Values estimated by a neural network for possibly hypothetical materials.

Formula & Symmetry & Theory & Compression modulus [GPa] \\
\hline
Cs6Li4Si2As3P3 & Pnma & ML-r2SCAN meta-GGA & 20.7 \\
Ca5Te3F22 & P4/mcc & ML-r2SCAN meta-GGA & 49.1 \\
Nb3CrMn2 & P4/mmm & ML-r2SCAN meta-GGA & 215 \\
SrMn2O6 & P-31m & ML-r2SCAN+U & 113 \\